Machine-learning estimates, not calculations

estimated hybrid DFT (HSE06) run on beta-gallium sesquioxide (space group #12), C_i–Fe_i complex (remark: shallow levels aren't counted) finished: (2+/+) double donor level above the valence band = 2.89 eV
ML-predicted hybrid DFT (HSE06) run on zinc-blende aluminium arsenide, C_As–Cd_Al complex finished: binding energy (energy cost of separating the pair) for Fermi level in the middle of the gap = -0.33 eV
ML-DFT (r2SCAN) run on 4H-carborundum, Be_i diffusion, net charge 0 finished: migration barrier = 1.76 eV
ML-predicted hybrid DFT (HSE06) run on periclase (magnesium monoxide), Sr_Mg–V_O complex finished: binding energy (energy cost of separating the pair) for Sr_Mg^0 + V_O^2+ ⇌ (Sr_Mg–V_O)^2+ = 0.64 eV
surrogate hybrid DFT (HSE06) run on diamond-cubic Ge (space group Fd-3m), O on Ge's site next to Sn on Ge's site finished: binding energy (energy cost of separating the pair) for neutral pair from neutral constituents = 0.65 eV
surrogate hybrid DFT (HSE06) run on sapphire (aluminum(III) oxide), Fe_Al–La_Al complex finished: binding energy (energy cost of separating the pair) for Fe_Al^2- + La_Al^0 ⇌ (Fe_Al–La_Al)^2- = 0.44 eV
ML-predicted hybrid DFT (HSE06) run on zinc-blende ZnSe (space group F-43m), Ba on Zn's site next to Y on Zn's site finished: binding energy (energy cost of separating the pair) for Ba_Zn^0 + Y_Zn^+ ⇌ (Ba_Zn–Y_Zn)^+ = 0.01 eV
ML-hybrid DFT (HSE06) run on hafnium(IV) oxide (space group #29), Mn_Hf–H_i complex (remark: shallow levels aren't counted) finished: (2+/+) double donor level above the valence band = 1.09 eV